Estimated by a model fitted to DFT

Crystal, Method, Remark, W_sep [J/m2]
tetragonal Ta₂B(101)/cubic Au(100) interface, ML-estimated r2SCAN+rVV10, -, 3.93
rhombohedral Sr₂NBr(0001)/rhombohedral CrGeTe₃(0001) interface, ML-estimated r2SCAN+rVV10, -, 0.19
cubic ScAl₃(110)/cubic Li₂S(110) interface, ML-estimated r2SCAN+rVV10, this method failed a lab check: work of separation, 1.3
P4/mmm TiAlN2(001) [rock salt (100)] on Cmcm TaB(010), ML-estimated r2SCAN+rVV10, -, 3.48
AgMg(110)/Mo₂C(111) (ζ-Fe2N structure) interface, ML-estimated r2SCAN+rVV10, "this method has passed no lab check, and failed one on pairs that react", 2.42
cubic NdCd(100)/tetragonal AgGaTe₂(101) interface, ML-estimated r2SCAN+rVV10, this method failed a lab check: work of separation, 2.17
tetragonal TaNi₂(001)/cubic RuSe₂(100) interface, ML-estimated r2SCAN+rVV10, this method failed a lab check: work of separation, 2.41
cubic Cu₃NbSe₄(110)/orthorhombic Bi₂S₃(100) interface, ML-estimated r2SCAN+rVV10, -, 0.48
hexagonal Ti₃AlC₂(0001)/cubic CdTe(111)A interface, ML-estimated r2SCAN+rVV10, this method failed a lab check: work of separation, 2.38
cubic ScAl₃(100)/tetragonal ZnSb₂O₆(100) interface, ML-estimated r2SCAN+rVV10, this method failed a lab check: work of separation, 3.58
trigonal PdTe₂(0001)/SiO₂(001) (I-42d) interface, ML-estimated r2SCAN+rVV10, this method failed a lab check: work of separation, 0.65
I4/mcm Ta5Si3(101) on I4/mcm W5Si3(101), ML-estimated r2SCAN+rVV10, -, 5.36
tetragonal PaAs₂(001)/hexagonal Ti(0001) interface, ML-estimated r2SCAN+rVV10, -, 3.14
orthorhombic HfSi(110)/cubic NbRh₃(100) interface, ML-estimated r2SCAN+rVV10, -, 4.24
Nb(110)/NiSi₂(110) (fluorite structure) interface, ML-estimated r2SCAN+rVV10, "this method has passed no lab check, and failed one on pairs that react", 3.87
tetragonal Ba₂OTe(001)/SiO₂(100) (I-42d) interface, ML-estimated r2SCAN+rVV10, -, 1.06